Machine-learning estimates, not calculations

- Fm-3m NbN(100) on P63/mmc SrCuAs(10-10): estimated r²SCAN+rVV10 (remark: this method failed a lab check: work of separation) interface separation energy 1.2 J/m2
- Sc2Si2O7(010) [C2/m] covered by InAs(100) [F-43m]: estimated r²SCAN+rVV10 interface separation energy 0.9 J/m2
- BaSi2O5(100) [Pnma] covered by HfTe2(0001) [P-3m1]: estimated r²SCAN+rVV10 (remark: this method failed a lab check: work of separation) interface separation energy 0.2 J/m2
- Pnma TiSi(110) on Imma Zn2SnO4(100) [spinel (110)]: estimated r²SCAN+rVV10 (remark: this method failed a lab check: work of separation) interface separation energy 2 J/m2
- TiB2(10-12) [P6/mmm] covered by ZrSi2(021) [Cmcm]: estimated r²SCAN+rVV10 interface separation energy 2.9 J/m2
- Rb2Se(111) [Fm-3m] covered by Ta2Ni(110) [I4/mcm]: estimated r²SCAN+rVV10 (remark: this method failed a lab check: work of separation) interface separation energy 0.9 J/m2
- Li3As(0001) [P63/mmc] covered by SrMg2N2(0001) [P-3m1]: estimated r²SCAN+rVV10 interface separation energy 1 J/m2
- Cmce Ga(001) on Pm-3m TiIr3(100): estimated r²SCAN+rVV10 interface separation energy 4.4 J/m2